Task: estimate the ML-r2SCAN+rVV10 result for In2H3CuN4P [P21/c].
Answer: hole mass 2.41 m_e

Task: estimate the ML-r2SCAN+rVV10 result for Ag1 Cl8 Mg3 [C2/m].
Answer: hole mass 3.9 m_e